At the ML-r²SCAN+rVV10 level, LaTe (100) [Fm-3m] deposited on MgF2 (110) [P42/mnm] (remark: this method failed a lab check) shows a work of separation per unit area of 0.51 J m-2.

According to ML-r²SCAN+rVV10, tetragonal KCeTe4 (P4/nbm) has a mh* of 2.31 m_e.

According to ML-r2SCAN, amorphous Te66Y18Au16 oxynitride with 36% N (remark: a learned potential made the glass) has a predicted band gap (tail states included) of 1.88 eV.

At the ML-r2SCAN level, orthorhombic La2OF4 (Pmc21) shows a ΔHf of -3.92 eV atom⁻¹.

At the ML-r2SCAN level, the a-SiO2/a-HfO2 interface with Gd–Ce oxide interlayer (cation ratio 75:25) (remark: a learned potential made the glass; this method failed a lab check; the HfO2 is largely crystalline) shows a change in threshold voltage of -0.478 V.

According to ML-r²SCAN+rVV10 with HSE06 band edges, NbB2 (0001) [P6/mmm] deposited on KAgO (110) [I4/mmm], lattice match 2 (remark: this method failed a lab check) has an electron Schottky barrier of 0.77 eV.

According to ML-r2SCAN, V3Pd on AlSb(110) has an areal energy density of the interface of 0.61 J m-2.

According to ML-r²SCAN+rVV10, NbRuS4 (2L) (remark: this method failed a lab check) has a separation energy per unit area of 0.373 J m-2.

According to ML-r²SCAN with HSE06 band edges, V2C/Si (111), with Sb segregated at the interface (remark: this method failed a lab check) has an electron Schottky barrier of 0.38 eV.

According to ML-r2SCAN, the (001) monoclinic C12H14CaN2O8 surface (P21) (from the bulk band edges) has an ionization energy of 6.32 eV.

According to ML-r²SCAN+rVV10, the TiO2-ended SrTiO3 (001) (cubic perovskite structure)/Ir (111) interface (remark: this method failed a lab check) has an interface separation energy of 1.50 J m-2.

At the ML-r²SCAN+rVV10 with HSE06 band edges level, monolayer BiOI on Tl(10-10) (remark: this method failed a lab check) shows an electron Schottky barrier of -0.54 eV.

According to ML-HSE06, the (02-21) rhombohedral CaMg3ZnO5 surface (R3m) (from the bulk band edges) has an ionization energy of 5.42 eV.

At the ML-r²SCAN, quasi-harmonic to first order level, orthorhombic Rh2SiO5 (Pnnm) shows an average linear CTE at 300 K (r2SCAN) of 4.4 ppm/K.

At the ML-r²SCAN+rVV10 level, LaCrO3 (001) [Pnma] deposited on La2Hf2O7 (110) [Fd-3m] (remark: this method failed a lab check) shows a work of separation per unit area of 1.20 J m-2.

At the ML-r²SCAN+rVV10 level, monolayer ZrS2 on Ag(111) shows a work per unit area to rigidly separate the interface of 0.85 J m-2.

At the ML-r2SCAN level, LaC2/AlSb (110) shows an areal energy density of the interface of -0.13 J m-2.

According to ML-r2SCAN, the (101) facet of orthorhombic tin(IV) oxide (SnO2) (Pnma) has an ionization energy of 7.85 eV.

At the ML-r²SCAN+rVV10 with HSE06 band edges level, the ZnWO4 (110) [P2/c]/KLaO2 (10-14) [R-3m] interface shows a hole barrier from the film into the substrate of -1.99 eV.

At the ML-r2SCAN level, the (0001) trigonal BaSrNi2P2 surface (P-3m1) shows a work function Φ of 1.77 eV.

According to ML-r2SCAN, amorphous Bi60La40 oxynitride with 43% N (remark: a learned potential made the glass) has a low-frequency dielectric constant of 26.3.

At the ML-r²SCAN+rVV10 with HSE06 band edges level, Ga on As's site in SrMg2As2 (P-3m1) (remark: further charges may be stable) shows a (1+/0) defect level above the top of the valence band of 0.35 eV.

According to ML-r2SCAN, Sc2Hg3Bi6Te12S3 (P212121) has an electronic contribution to the dielectric constant from r2SCAN of 15.1.

According to ML-HSE06, tetragonal Ag2ZnO2 (P41212) has a predicted energy band gap of 1.39 eV.